Estimates for ideal, clean interfaces

Within ML-estimated r2SCAN+rVV10, monoclinic Gd3BiO3(20-1) covered by cubic CoSi(111) (remark: this method failed a lab check: work of separation) is found to have a work of separation of 2.41 J m⁻².

chalcopyrite AgAlTe2(110) covered by cubic Fe(110) was studied in ML-estimated r2SCAN+rVV10 (remark: this method failed a lab check: work of separation), where its work of separation equals 1.75 J m⁻².

Within ML-estimated r2SCAN+rVV10, P4/mmm FePt(100) on Pnma YFeO3(100) (remark: this method failed a lab check: work of separation) is found to have a work of separation of 2.35 J m⁻².

cubic TiIr3(100) covered by cubic HfRu(110) was studied in ML-estimated r2SCAN+rVV10, where its work of separation equals 5.26 J m⁻².

Within ML-estimated r2SCAN+rVV10, P63/mmc Hf(10-10) on Cmcm BaZnOS(110) (remark: this method failed a lab check: work of separation) is found to have a work of separation of 3.1 J m⁻².

Fm-3m SrSe(100) on I4/mmm Sr2TiO4(001) was studied in ML-estimated r2SCAN+rVV10, where its work of separation equals 0.48 J m⁻².

hexagonal Cd(10-11) covered by cubic Laves phase YRh2(100) was studied in ML-estimated r2SCAN+rVV10, where its work of separation equals 2.79 J m⁻².

tetragonal Ni3P(110) covered by body-centered cubic Mo(111) was studied in ML-estimated r2SCAN+rVV10, where its work of separation equals 3.98 J m⁻².

tetragonal Sn(110) covered by cubic YPt3(100) was studied in ML-estimated r2SCAN+rVV10, where its work of separation equals 3.44 J m⁻².

R-3c Ni3C(10-14) on Fm-3m SnTe(100) was studied in ML-estimated r2SCAN+rVV10 (remark: this method failed a lab check: work of separation), where its work of separation equals 2.46 J m⁻².

Within ML-estimated r2SCAN+rVV10, cubic HfB12(100) covered by NaCl-type InTe(111) is found to have a work of separation of 1.53 J m⁻².

4H-CdBr2(0001) covered by orthorhombic Cu3Ge(001) was studied in ML-estimated r2SCAN+rVV10 (remark: this method failed a lab check: work of separation), where its work of separation equals 0.29 J m⁻².